Calculated results with some random noise added

| Formula | Space group | System | Functional | Remark | Result |
|---|---|---|---|---|---|
| ferroelectric orthorhombic HfO2 | - | strontium–magnesium defect pair (Sr_Hf–Mg_Hf) | approximate HSE06 | the host may rearrange around Mg_Hf–Sr_Hf(0); the host may rearrange around Mg_Hf(+1); the host may rearrange around Sr_Hf(+2) | binding energy (positive if they attract) (Fermi level at the host's own trapped hole's level) 0.92 eV |
| alpha-quartz SiO2 | P3221, no. 154 | copper–carbon defect pair (Cu_i–C_O) | approximate HSE06 | - | binding energy (positive if they attract) (C_O(0) + Cu_i(+1) → C_O–Cu_i(+1)) 1.1 eV |
| 4H-SiC | - | hydrogen–hydrogen defect pair (H_i–H_i) | approximate HSE06 | - | binding energy (positive if they attract) (H_i(-1) + H_i(-1) → H_i–H_i(-2)) -0.1 eV |
| HfZrO4 | Pc | Al on Zr's site next to Al on Zr's site, an ordered alloy | approximate HSE06 | the host may rearrange around Al_Zr–Al_Zr(0) | transition level below conduction band (0/-2) 4.29 eV |
| ZrO2 | P21/c | He migration by the interstitial mechanism, monoclinic, charge 0 | approximate HSE06 | - | migration barrier (within the (1 0 0) plane) 1.63 eV |
| c-Si | - | silicon–antimony defect pair (Si_i–Sb_Si) | approximate HSE06 | the host may rearrange around Sb_Si–Si_i(-1) | transition level above valence band (0/-1) 0.48 eV |
| alpha-Al2O3 | R-3c | C on Al's site next to Ti on Al's site | approximate HSE06 | C_Al–Ti_Al(-3) has rearranged away from the named sites; C_Al–Ti_Al(-4) has rearranged away from the named sites; the host may rearrange around C_Al–Ti_Al(-4) | transition level above valence band (-3/-4) 6.6 eV |